At the ML-r²SCAN level, the neutral Ir vacancy in Mg₂Ir₅GaB₂ (P4/mbm) (Ir-rich) shows a formation enthalpy of 1.82 eV.
At the ML-r2SCAN+rVV10 level, the neutral S vacancy in MgS (P6₃mc) (S-rich) shows a formation enthalpy of 4.87 eV.
At the ML-r²SCAN level, the neutral N vacancy in ScB₇C₃N₄ (P6₃/m) (N-rich) shows a formation enthalpy of 6.77 eV.
At the ML-r2SCAN+rVV10 level, a neutral H vacancy in C12H14N2O4SZn (P-1) (H-rich) shows a formation enthalpy of 1.81 eV.